A fitted model's guesses for known or invented materials (not calculations)

## trigonal Sr3Ga3SbSi2O14 (P321, no. 150), lithium replacing strontium
ML-DD-RSH-CAM results
remark: further charges may be stable
charge-state transition level (0/-) referenced to the VBM: 2.6 eV

## monoclinic SrLaMgSbO6 (P21, no. 4), lanthanum vacancy defect
ML-HSE06 results
remark: further charges may be stable
charge-state transition level (0/-) referenced to the VBM: 1.2 eV

## orthorhombic BaLaAuSeS2 (Cmcm, no. 63), nitrogen replacing selenium
ML-HSE06 results
remark: further charges may be stable
charge-state transition level (0/-) referenced to the VBM: 0.5 eV

## rhombohedral AlTa3N6 (R-3, no. 148), tantalum vacancy defect
ML-r2SCAN with HSE06 band edges results
remark: further charges may be stable
charge-state transition level (0/-) referenced to the VBM: 1.4 eV

## cubic Zn4Se3S (P-43m, no. 215), lithium replacing zinc
ML-HSE06 results
remark: further charges may be stable
charge-state transition level (0/-) referenced to the VBM: 0.1 eV

## orthorhombic SrCaSi (Pnma, no. 62), boron replacing silicon
ML-HSE06 results
remark: further charges may be stable
charge-state transition level (0/-) referenced to the VBM: 0.7 eV

## In32BiP31 (P-43m), Zn on In's site
ML-DD-RSH-CAM results
remark: further charges may be stable
charge-state transition level (0/-) referenced to the VBM: 0.0 eV

## rhombohedral CaMg3(CO3)4 (R32, no. 155), hafnium replacing calcium
ML-r2SCAN with HSE06 band edges results
remark: further charges may be stable
charge-state transition level (0/-) referenced to the VBM: 6.2 eV

## Ba3MgSb2O9 (P63/mmc), Si on Sb's site
ML-HSE06 results
remark: further charges may be stable
charge-state transition level (0/-) referenced to the VBM: 1.4 eV

## CuMg2InS4 (I-42m), Sn on In's site
ML-HSE06 results
remark: further charges may be stable
charge-state transition level (0/-) referenced to the VBM: 2.0 eV

## monoclinic Li7BiSe2 (C2/m, no. 12), molybdenum replacing lithium
ML-r2SCAN+rVV10 with HSE06 band edges results
remark: further charges may be stable
charge-state transition level (0/-) referenced to the VBM: 1.6 eV

## cubic Ga4AsP3 (P-43m, no. 215), magnesium replacing gallium
ML-r2SCAN with HSE06 band edges results
remark: further charges may be stable
charge-state transition level (0/-) referenced to the VBM: 0.0 eV